| compound | symmetry | system | functional | remark | (+/0) level relative to the valence band maximum [eV] |
|---|---|---|---|---|---|
| InGaP₂ | #160 | O substituting for P (OP) | ML-HSE06 | further charges may be stable | 1.2 |
| Y₂O₂(SO₄) | #15 | O interstitial (Oᵢ) | ML-r²SCAN with HSE06 band edges | further charges may be stable | 1.1 |
| Mg₂P₂Se₆ | #148 | Te substituting for Se (TeSe) | ML-DD-RSH-CAM | further charges may be stable | 0.4 |
| Ti₂Pd₂BiAs | #6 | Se substituting for As (SeAs) | ML-HSE06 | further charges may be stable | 0.7 |
| Cu2ZnGeS4 | I-4 | V on Ge's site | ML-r²SCAN with HSE06 band edges | further charges may be stable | 0.3 |
| Sr₂Mg₃S₅ | #166 | S vacancy (VS) | ML-DD-RSH-CAM | further charges may be stable | 3.2 |
| CdAl₂Te₄ | #82 | Nd substituting for Cd (NdCd) | ML-HSE06 | further charges may be stable; 4f levels left out | 2.0 |
| Na₃Bi₄SbTe₃S₆ | #62 | Bi antisite on the Sb site (BiSb) | ML-DD-RSH-CAM | further charges may be stable | 0.2 |
| BiSnSbO₆ | #163 | Nb substituting for Sn (NbSn) | ML-r²SCAN with HSE06 band edges | further charges may be stable | 2.5 |
| Sr₃Ti₂O₇ | #139 | Sc substituting for Ti (ScTi) | ML-r²SCAN with HSE06 band edges | further charges may be stable | 0.4 |
| Li₁₂N₂Cl₃F₃ | #147 | C substituting for N (CN) | ML-DD-RSH-CAM | further charges may be stable | 2.3 |
| Cs₂Ag₄S₃ | #12 | Sr substituting for Ag (SrAg) | ML-DD-RSH-CAM | further charges may be stable | 1.4 |
| Cu3PS4 | Pmn21 | Ni on Cu's site | ML-HSE06 | further charges may be stable | 0.5 |
| orthorhombic PbZrO₃ | - | Fe substituting for Zr (FeZr) | ML-r²SCAN with HSE06 band edges | further charges may be stable | 0.7 |
| BaIn₂Se₄ | #70 | Sn substituting for In (SnIn) | ML-HSE06 | further charges may be stable | 2.0 |
| SrMg₃SiAs₄ | #88 | P substituting for As (PAs) | ML-DD-RSH-CAM | further charges may be stable | 0.0 |